Machine-learning estimates, not calculations

formula, functional, remark, interfacial work of separation [J m-2]
Pm-3m FeCo(110) on Fddd Sc2Se3(001), ML-estimated r2SCAN+rVV10, this method failed a lab check: work of separation, 1.43
cubic ScSe (100) on a hexagonal Cd (0001) substrate, ML-estimated r2SCAN+rVV10, -, 0.72
bcc W (110) on a marcasite-type CuSe2 (101) substrate, ML-estimated r2SCAN+rVV10, -, 3.42
hexagonal TiSe (10-10) on a tetragonal K2PdCl4 (201) substrate, ML-estimated r2SCAN+rVV10, this method failed a lab check: work of separation, 0.43
L10 MnPt (001) on a NaTl-type LiGa (100) substrate, ML-estimated r2SCAN+rVV10, -, 2.85
B2 VTc (111) on a cubic LuPd (110) substrate, ML-estimated r2SCAN+rVV10, -, 3.31
cubic SrO (100) on a cubic NaBr (110) substrate, ML-estimated r2SCAN+rVV10, -, 0.37
P63/mmc Zr(10-10) on R-3m B(01-12), ML-estimated r2SCAN+rVV10, this method failed a lab check: work of separation, 5.28
hexagonal Cd (10-10) on an orthorhombic NiSi (011) substrate, ML-estimated r2SCAN+rVV10, -, 1.86
Pnma PdSi(101) on I4/mcm TlInSe2(100), ML-estimated r2SCAN+rVV10, this method failed a lab check: work of separation, 0.74
P63/mmc PdTe(10-10) on Fm-3m Mg2Sn(111), ML-estimated r2SCAN+rVV10, this method failed a lab check: work of separation, 0.83
monoclinic NbAs2 (20-1) on an orthorhombic RuSb2 (101) substrate, ML-estimated r2SCAN+rVV10, this method failed a lab check: work of separation, 1.82
orthorhombic Sr3Sn2O7 (100) on a tetragonal Ca2ZnN2 (001) substrate, ML-estimated r2SCAN+rVV10, -, 0.77
monoclinic Ni5Ge3 (100) on a cubic TlBr (110) substrate, ML-estimated r2SCAN+rVV10, this method failed a lab check: work of separation, 1
cubic CdF2 (110) on a cubic Li2Se (111) substrate, ML-estimated r2SCAN+rVV10, -, 1.2
orthorhombic Sr3GeO (100) on an orthorhombic Y3TaO7 (100) substrate, ML-estimated r2SCAN+rVV10, -, 1.69
hexagonal Dy (0001) on a cubic TaIr3 (110) substrate, ML-estimated r2SCAN+rVV10, -, 4.75
rutile IrO2 (100) on a tetragonal TaMoN (001) substrate, ML-estimated r2SCAN+rVV10, -, 3.03
P63/mmc AlTi4N3(0001) on I41md NbP(001), ML-estimated r2SCAN+rVV10, -, 4.54
CsCl-type ThTe (110) on a tetragonal PdHg (110) substrate, ML-estimated r2SCAN+rVV10, -, 1.88
hexagonal WC (10-10) on a tetragonal TaO2 (110) substrate, ML-estimated r2SCAN+rVV10, -, 2.65
cubic YPd3 (100) on a cubic Pd3Sn (111) substrate, ML-estimated r2SCAN+rVV10, -, 2.98
cubic MgAu (111) on a rhombohedral NaYS2 (10-14) substrate, ML-estimated r2SCAN+rVV10, this method failed a lab check: work of separation, 0.9
orthorhombic PtGe (001) on a hexagonal Co (10-11) substrate, ML-estimated r2SCAN+rVV10, -, 3.05
I4/m Zr5Te4(110) on I4/mmm K2MgH4(001), ML-estimated r2SCAN+rVV10, this method failed a lab check: work of separation, 0.61
Ca (111)–ZrO2 (101) (tetragonal zirconia type) interface, ML-estimated r2SCAN+rVV10, this method failed a lab check: a work of adhesion's change between two substrates, 1.07
rhombohedral MoS2 (0001) on a hexagonal K3Bi (10-10) substrate, ML-estimated r2SCAN+rVV10, -, 0.34
cubic CdTe (100) on an ε-GaSe (0001) substrate, ML-estimated r2SCAN+rVV10, -, 0.23
Pm-3m HoHg(110) on R-3c Ni3C(01-12), ML-estimated r2SCAN+rVV10, -, 3.42
orthorhombic ZrGe2 (010) on a rhombohedral BaTiF6 (10-10) substrate, ML-estimated r2SCAN+rVV10, this method failed a lab check: work of separation, 0.91
zinc-blende AlSb (110) on a rhombohedral Sb2Te3 (0001) substrate, ML-estimated r2SCAN+rVV10, -, 0.19
rhombohedral B (10-11) on a hexagonal WSe2 (0001) substrate, ML-estimated r2SCAN+rVV10, -, 0.7